Machine-learning estimates, not calculations

According to surrogate r2SCAN, Hf(i) [+1] in 3C-SiC has a rate-limiting migration barrier of 1.83 eV.